Calculated results with some random noise added

Compound  Space group  System  Method  Remark  Result
baddeleyite (ZrO2)  -  one Cl atom in place of a host O atom and an extra O atom between lattice sites side by side  approximate HSE06  Cl_O–O_i(+3) has rearranged away from the named sites  binding energy (attraction positive) for Cl_O(+1) + O_i(+2) → Cl_O–O_i(+3) 1.2 eV
monoclinic HfO2  -  complex of a lanthanum atom occupying a hafnium site and a N_O substitution  approximate HSE06  the host may rearrange around La_Hf–N_O(+3); La_Hf–N_O(+2) has rearranged away from the named sites; the host may rearrange around La_Hf–N_O(+2)  transition level above valence band (+3/+2) 1.29 eV
rutile SnO2  -  Ta on Sn's site next to a vacancy of O  approximate HSE06  -  binding energy of the complex formed via Ta_Sn(+1) + v_O(+2) → Ta_Sn–v_O(+3) -0.65 eV
α-quartz SiO2  -  one P atom in place of a host Si atom directly beside substitutional B on the Si site  approximate HSE06  -  energy gain upon B_Si(0) + P_Si(+1) → B_Si–P_Si(+1) 0.14 eV
hafnon, HfSiO4  -  B on Si's site next to a vacancy of O  approximate HSE06  -  +1/0 level, VBM-referenced 5.24 eV
alpha-Al2O3  R-3c  nearest-neighbor pair of F on the O site and C replacing an O atom  approximate HSE06  C_O–F_O(-1) has rearranged away from the named sites  0/-1 charge-state transition energy above the VBM 4.66 eV
Ge-I  -  N on Ge's site next to S on Ge's site  approximate HSE06  -  binding energy (attraction positive) for N_Ge(0) + S_Ge(+1) → N_Ge–S_Ge(+1) 2.5 eV
wurtzite GaN  P63mc  single C atom replacing Ga and C on the N sublattice side by side  approximate HSE06  the host may rearrange around C_Ga–C_N(+4); C_Ga–C_N(+4) may not be converged; the host may rearrange around C_Ga–C_N(+3)  transition level above valence band (+4/+3) 0.69 eV
w-AlN  -  Li_Al-Li_Al complex  approximate HSE06  Li_Al–Li_Al can rearrange into a lower defect  pair binding energy at total charge -2 -0.42 eV
cubic Y2O3  Ia-3  Ge on Y's site next to a vacancy of O  approximate HSE06  -  binding energy (positive if they attract) (between neutral defects) 2.42 eV
β-Si3N4  -  Si vacancy  approximate HSE06  v_Si can rearrange into a lower defect  transition level above valence band (0/-1) 1.04 eV
4H-SiC  P63mc  substitutional boron on the silicon sublattice beside boron replacing a silicon atom  approximate HSE06  -  location of ε(-1/-2) above the valence band edge 0.86 eV
wurtzite ZnO  -  1NN complex of the Zn vacancy with Al occupying one Zn site  approximate HSE06  -  (0/-1) level measured from the valence band maximum 0.74 eV
GaAs  F-43m  Al(i) in the +3 charge state, zinc-blende  approximate r2SCAN  -  energy barrier for diffusion (excluding formation) (in all three dimensions) 1.22 eV
β-Ga2O3  -  Si on Ga's site next to a vacancy of O  approximate HSE06  Si_Ga–v_O(+3) has rearranged away from the named sites  binding energy with the Fermi level at mid-gap -0.33 eV
rutile TiO2  -  substitutional Ge on the Ti sublattice diffusing with a Ti vacancy with charge -4  approximate HSE06  -  activation energy for migration (along [0 0 1]) 2.05 eV
hexagonal La2O3  -  N_O substitutional defect immediately neighbouring the Hf_La substitutional defect  approximate HSE06  a level of Hf_La–N_O(-1) may be missing  -1/-2 level relative to the VBM 4.55 eV
molybdenite (MoS2)  P63/mmc  Ti atom occupying a Mo site beside P replacing a S atom  approximate HSE06  -  binding energy (positive if they attract) (P_S(-1) + Ti_Mo(-1) → P_S–Ti_Mo(-2)) -0.55 eV
silicon  -  substitutional Zn on the Si site adjacent to the Ga_Si substitutional defect  approximate HSE06  -  binding energy (positive if they attract) (between neutral defects) 1.3 eV
bulk hexagonal BN  -  single O atom replacing N directly beside Mg at a site normally held by B  approximate HSE06  -  defect-pair binding energy for Mg_B(-1) + O_N(+1) → Mg_B–O_N(0) 3.21 eV
cubic GaP  -  complex of the O_P substitutional defect and a vacancy left by a missing P atom at nearest-neighbour separation  approximate HSE06  the host may rearrange around O_P–v_P(0); O_P–v_P(-1) can rearrange into a lower defect; the host may rearrange around O_P–v_P(-1); O_P–v_P can rearrange into a lower defect  transition level above valence band (0/-1) 0.93 eV
rock-salt MgO  -  nearest-neighbor pair of Ti on the Mg site and Li in place of one Mg atom  approximate HSE06  -  fixed-charge binding energy for Li_Mg(-1) + Ti_Mg(+2) → Li_Mg–Ti_Mg(+1) 1.06 eV
GeO2  P42/mnm  interstitial Co atom in charge state +2, rutile, unpaired electrons: 1  approximate HSE06  By the program's test, r2SCAN's top is a crossing of two electronic states, and not a smooth saddle; If the spin changes on the way, to 3 unpaired electrons, the barrier in r2SCAN could be as low as 0.66 eV; If the spin changes on the way, to 3 unpaired electrons, the barrier in HSE06 could be as low as 0.41 eV  migration barrier (along [0 0 1]) 1.03 eV
HfZrO4  Pc  Sc on Hf's site next to Sc on Hf's site, an ordered alloy  approximate HSE06  the host may rearrange around Sc_Hf–Sc_Hf(+1)  transition level above valence band (+1/0) 0.13 eV